Surrogate-model predictions

With ML-estimated hybrid DFT (HSE06), we obtain for the As_Ge-Bi_Ge complex in zinc-blende Si0.5Ge0.5 (alloy in an ordered configuration) a binding energy Eb (energy released on pairing) for (As_Ge–Bi_Ge)[2+] from As_Ge[+] + Bi_Ge[+] of -0.25 eV.

With ML-hybrid DFT (HSE06), we obtain for the Al_Si-Cl_i complex in Si (elemental silicon) a binding energy Eb (energy released on pairing) for EF at the CBM of 0.93 eV.

With ML-estimated hybrid DFT (HSE06), we obtain for the Nb_Hf-Be_i complex in monoclinic hafnium dioxide (P2_1/c) a binding energy Eb (energy released on pairing) for neutral defects of 0.47 eV.

Calculations on the Be_Zr-N_i complex in monoclinic zirconium oxide with ML-hybrid DFT (HSE06) yield a binding energy Eb (energy released on pairing) for EF at the CBM of -0.34 eV.

With ML-hybrid DFT (HSE06), we obtain for the Cd_i-Cu_i complex in CdTe (cadmium(II) telluride) a binding energy Eb (energy released on pairing) for (Cd_i–Cu_i)[+] from Cd_i[0] + Cu_i[+] of 0.3 eV.

Calculations on the Re_Ga-C_i complex in GaAs (gallium monoarsenide) with ML-hybrid DFT (HSE06) yield a binding energy Eb (energy released on pairing) for (Re_Ga–C_i)[2+] from Re_Ga[2+] + C_i[0] of 0.61 eV.

With estimated hybrid DFT (HSE06), we obtain for the Te_P-Te_P complex in InP (indium monophosphide) a binding energy Eb (energy released on pairing) for neutral defects of -0.36 eV.

Calculations on the Ge_Hf-Y_Zr complex in ordered Hf0.5Zr0.5O2 (Pc) (alloy in an ordered configuration) with ML-hybrid DFT (HSE06) yield a binding energy Eb (energy released on pairing) for (Ge_Hf–Y_Zr)[0] from Ge_Hf[+] + Y_Zr[−] of 0.41 eV.

With estimated hybrid DFT (HSE06), we obtain for the Sn_B-H_i complex in h-boron nitride a binding energy Eb (energy released on pairing) for EF at the CBM of -0.23 eV.

Calculations on Lu on Ga's site next to interstitial Be in wurtzite GaN (P63mc) with ML-predicted hybrid DFT (HSE06) yield a binding energy Eb (energy released on pairing) for (Lu_Ga–Be_i)[2+] from Lu_Ga[0] + Be_i[2+] of 0.36 eV.

Calculations on vanadium at the C position paired with a Si-site vacancy in 4H-carborundum with surrogate hybrid DFT (HSE06) yield a binding energy Eb (energy released on pairing) for (vanadium_C–V_Si)[2+] from vanadium_C[2+] + V_Si[0] of 3.83 eV.

Calculations on the Pd_C-H_i complex in diamond (carbon) with ML-hybrid DFT (HSE06) yield a binding energy Eb (energy released on pairing) for (Pd_C–H_i)[2−] from Pd_C[−] + H_i[−] of 1.15 eV.

With estimated hybrid DFT (HSE06), we obtain for the Zr_Si-Cr_i complex in ZrSiO4 (zirconium(IV) silicate) (I4_1/amd) a binding energy Eb (energy released on pairing) for neutral defects of 0.58 eV.

With ML-hybrid DFT (HSE06), we obtain for the Si_Zn-Se_i complex in ZnSe (zinc monoselenide) a binding energy Eb (energy released on pairing) for (Si_Zn–Se_i)[0] from Si_Zn[0] + Se_i[0] of 1.13 eV.

Calculations on the N_O-P_O complex in ZnO (zinc monoxide) with estimated hybrid DFT (HSE06) yield a binding energy Eb (energy released on pairing) for neutral defects of 1.09 eV.

Calculations on Ti on Ga's site next to interstitial F in beta-Ga2O3 (C2/m) with ML-estimated hybrid DFT (HSE06) yield a binding energy Eb (energy released on pairing) for (Ti_Ga–F_i)[+] from Ti_Ga[+] + F_i[0] of 0.25 eV.

Calculations on the P_O-Y_Ti complex in anatase titanium(IV) oxide (I4_1/amd) with ML-hybrid DFT (HSE06) yield a binding energy Eb (energy released on pairing) for neutral defects of 1.92 eV.

With ML-predicted hybrid DFT (HSE06), we obtain for Sb on Si's site next to interstitial O in alpha-quartz SiO2 (P3221) a binding energy Eb (energy released on pairing) for EF at the CBM of -0.67 eV.

Calculations on the Li_Ge-V_Ge complex in rutile germanium oxide (P4_2/mnm) with ML-estimated hybrid DFT (HSE06) yield a binding energy Eb (energy released on pairing) for EF at midgap of 0.89 eV.

With ML-hybrid DFT (HSE06), we obtain for the Ti_Al-Co_i complex in AlN (aluminium nitride) a binding energy Eb (energy released on pairing) for neutral defects of 1.15 eV.

Calculations on the Ga_Sb-Zr_Ga complex in GaSb (gallium(III) antimonide) with estimated hybrid DFT (HSE06) yield a binding energy Eb (energy released on pairing) for (Ga_Sb–Zr_Ga)[0] from Ga_Sb[−] + Zr_Ga[+] of 0.6 eV.

Calculations on Hf on Sn's site next to Mg on Sn's site in rutile SnO2 (P42/mnm) with ML-hybrid DFT (HSE06) yield a binding energy Eb (energy released on pairing) for neutral defects of 0.53 eV.

With ML-predicted hybrid DFT (HSE06), we obtain for the Nb_Al-Ni_Al complex in sapphire (aluminium oxide) a binding energy Eb (energy released on pairing) for EF at the CBM of -0.15 eV.

With ML-predicted hybrid DFT (HSE06), we obtain for the Mg_Cu-Fe_i complex in Cu2O (dicopper oxide) (Pn-3m) a binding energy Eb (energy released on pairing) for neutral defects of 0.74 eV.

With estimated hybrid DFT (HSE06), we obtain for Ga on Si's site next to interstitial Cr in beta-Si3N4 (P63/m) a binding energy Eb (energy released on pairing) for EF at midgap of 0.9 eV.

Calculations on the Cu_i-F_i complex in sinoite (disilicon dinitride oxide) with surrogate hybrid DFT (HSE06) yield a binding energy Eb (energy released on pairing) for neutral defects of 5.33 eV.

With ML-estimated hybrid DFT (HSE06), we obtain for the In_Ga-Se_P complex in GaP (gallium monophosphide) a binding energy Eb (energy released on pairing) for neutral defects of 0.03 eV.

Calculations on C on Y's site next to Hf on Y's site in cubic Y2O3 (Ia-3) with ML-predicted hybrid DFT (HSE06) yield a binding energy Eb (energy released on pairing) for neutral defects of 2.37 eV.

Calculations on Zr at the Mo position paired with a vanadium interstitial defect in 2H-molybdenum(IV) sulfide with ML-estimated hybrid DFT (HSE06) yield a binding energy Eb (energy released on pairing) for (Zr_Mo–vanadium_i)[0] from Zr_Mo[2−] + vanadium_i[2+] of 1.75 eV.